ML-r2SCAN with HSE06 band edges gives HfGe₂ on GaP(100) (remark: this method failed a lab check) an n-type barrier height of 1.1 eV. ML-r2SCAN with HSE06 band edges gives Hf₅Ge₃ on Ge(111) (remark: this method failed a lab check) an n-type barrier height of 0.6 eV. ML-r2SCAN with HSE06 band edges predicts that ZrW₂ on Si(100) (remark: this method failed a lab check) has an n-type barrier height of 0.3 eV. ML-r2SCAN with HSE06 band edges predicts that Nb₄N₅ on GaAs(100) (remark: this method failed a lab check) has an n-type barrier height of 0.8 eV. ML-r2SCAN with HSE06 band edges predicts that ZrRu₂ on ZnTe(001) (remark: this method failed a lab check) has an n-type barrier height of 1.2 eV. ML-r2SCAN with HSE06 band edges predicts that NbAu₂ on BeTe(001) (remark: this method failed a lab check) has an n-type barrier height of 1.9 eV. ML-r2SCAN with HSE06 band edges predicts that TiZn2 on GaAs(110) (remark: this method failed a lab check) has an n-type barrier height of 0.5 eV. ML-r2SCAN with HSE06 band edges gives ZrSi on Ge(111) (remark: this method failed a lab check) an n-type barrier height of 0.4 eV. ML-r2SCAN with HSE06 band edges predicts that Gd₃Si₅ on AlAs(110) (remark: this method failed a lab check; 4f levels left out) has an n-type barrier height of 0.8 eV. ML-r2SCAN with HSE06 band edges gives ScPd₃ on diamond(110) (remark: this method failed a lab check) an n-type barrier height of 4.2 eV. ML-r2SCAN with HSE06 band edges gives ErH₂ on GaAs(100) (remark: this method failed a lab check; 4f levels left out) an n-type barrier height of 0.3 eV. ML-r2SCAN with HSE06 band edges predicts that VN on 3C-SiC(110) (remark: this method failed a lab check) has an n-type barrier height of 0.7 eV.